Machine-learning estimates, not calculations

## B13C2(01-12) [R-3m]/NbIr3(110) [Pm-3m]
ML-r2SCAN+rVV10 results
interface separation energy: 4.6 J m⁻²

## P-3m1 Ta2C(0001) on R-3c Al2O3(01-12)
ML-r2SCAN+rVV10 results
remark: this method failed a lab check: work of separation
interface separation energy: 2.3 J m⁻²

## SrIn2O4(001) [Pnma]/Rb2O(100) [Fm-3m]
ML-r2SCAN+rVV10 results
interface separation energy: 0.8 J m⁻²

## Ba2ZnAs2(010) [Ibam]/GaPO4(10-12) [P3121]
ML-r2SCAN+rVV10 results
interface separation energy: 1.3 J m⁻²

## Y(0001) deposited on TaSi2(0001)
ML-r2SCAN+rVV10 results
remark: this method has passed no lab check, and failed one on pairs that react
work of interfacial separation per unit area: 3.4 J m⁻²

## Ca(001) deposited on Ti-terminated Ti3AlC2(0001)
ML-r2SCAN+rVV10 results
remark: this method has passed no lab check, and failed one on pairs that react
work of interfacial separation per unit area: 2 J m⁻²

## P-3m1 PtTe2(0001) on P-3m1 MgBr2(0001)
ML-r2SCAN+rVV10 results
remark: this method failed a lab check: work of separation
interface separation energy: 0.2 J m⁻²

## Na(110) deposited on CeO2(110)
ML-r2SCAN+rVV10 results
remark: this method failed a lab check: a work of adhesion's change between two substrates
work of interfacial separation per unit area: 1.2 J m⁻²

## P4/mmm CuAu(101) on Pa-3 ZnSe2(100)
ML-r2SCAN+rVV10 results
remark: this method failed a lab check: work of separation
interface separation energy: 1.1 J m⁻²

## Dy2O3(110) [Ia-3]/Cu3TaS4(110) [P-43m]
ML-r2SCAN+rVV10 results
interface separation energy: 1 J m⁻²

## P63/mmc Mg(10-10) on Fm-3m CaTe(100)
ML-r2SCAN+rVV10 results
remark: this method failed a lab check: work of separation
interface separation energy: 0.5 J m⁻²

## In(110) [I4/mmm]/Ca3BiN(100) [Pm-3m]
ML-r2SCAN+rVV10 results
remark: this method failed a lab check: work of separation
interface separation energy: 1.3 J m⁻²